Approximate values: calculated results with some random noise added.

In this work, the metastable (2+/+) CTL above the VBM for the F_{O}-F_{O} associate in cubic Sc2O3 at the approximate HSE06 hybrid DFT level is about 4.72 eV.
Going by approximate HSE06 hybrid DFT, the metastable (+/0) CTL above the VBM for the N_{O}-Al_{Si} associate in ZrSiO4 (I4_1/amd) should be about 2.07 eV.
Our approximate r2SCAN meta-GGA estimate of the metastable (3+/2+) CTL above the VBM for the Si_{N}-Mg_{Si} associate in β-Si3N4 is about 1.67 eV.
Q: What is the approximate HSE06 hybrid DFT metastable (−/2−) CTL above the VBM for a Ba_{Zr} center in monoclinic ZrO2 (P2_1/c)? A: 1.34 eV.
In approximate r2SCAN meta-GGA, the metastable (5+/4+) CTL above the VBM associated with the V_{O}-N_{O} associate in HfO2 (Pca2_1) (remark: N_O–v_O(+5) may not be converged; a level of N_O–v_O may be missing) is about 1.05 eV.
The metastable (+/0) CTL above the VBM obtained with approximate r2SCAN meta-GGA for N on O's site in monoclinic ZrO2 (P21/c) is 0.88 eV.
Approximate r2SCAN meta-GGA | N on O's site next to Y on Zr's site in HfZrO4 (Pc, an ordered alloy) | metastable (−/2−) CTL above the VBM | about 1.04 eV
Note on a V_{P} center in zincblende InP (F-43m): metastable (0/−) CTL above the VBM with approximate HSE06 hybrid DFT is 1.2 eV.
For N on O's site next to Ta on Sn's site in rutile SnO2 (P42/mnm), the metastable (5+/4+) CTL above the VBM at the approximate r2SCAN meta-GGA level of theory is -0.6 eV.
The metastable (2−/3−) CTL above the VBM that approximate r2SCAN meta-GGA assigns to a P_{Si} center in sinoite (Si2N2O) (remark: some electrons of P_Si(-3) may be the host's own) is about 5.0 eV.
Evaluating the metastable (6+/5+) CTL above the VBM for a C_{O} center in polar orthorhombic HfO2 (Pca2_1) (remark: the host may rearrange around C_O(+6); C_O(+6) may not be converged) with approximate r2SCAN meta-GGA gives 1.63 eV.
If you need the metastable (2+/+) CTL above the VBM for the Si_{i}-Ge_{Si} associate in Si-I, approximate HSE06 hybrid DFT gives about 0.44 eV.
The approximate r2SCAN meta-GGA functional places the metastable (4+/3+) CTL above the VBM for the Hf_{Ga}-C_{O} associate in monoclinic Ga2O3 (remark: the host may rearrange around C_O–Hf_Ga(+3)) at about 1.0 eV.
We consider Be on Ga's site next to N on O's site in beta-Ga2O3 (C2/m) (remark: Be_Ga–N_O(+1) is lower with its parts further apart), for which the approximate r2SCAN meta-GGA metastable (+/0) CTL above the VBM is about 0.75 eV.
Checked the approximate HSE06 hybrid DFT metastable (+/0) CTL above the VBM for the V_{Ti}-Nb_{Ti} associate in antiferrodistortive SrTiO3 (remark: sensitive to the host's soft mode; the perfect host can distort, which the reference lacks; the host may rearrange around Nb_Ti–v_Ti(+1); the host may rearrange around Nb_Ti–v_Ti(0); Nb_Ti–v_Ti can rearrange into a lower defect) and got 1.36 eV.
[approximate r2SCAN meta-GGA] The metastable (0/−) CTL above the VBM for an O_{i} center in A-type La2O3 is about 2.6 eV.
Estimated metastable (0/−) CTL above the VBM for the N_{i}-Ge_{Al} associate in 2H-AlN (approximate r2SCAN meta-GGA): 3.9 eV.
The approximate HSE06 hybrid DFT value of the metastable (+/0) CTL above the VBM for the Ga_{As}-Cu_{Ga} associate in zincblende GaAs (remark: Cu_Ga–Ga_As can rearrange into a lower defect) is about 0.6 eV.
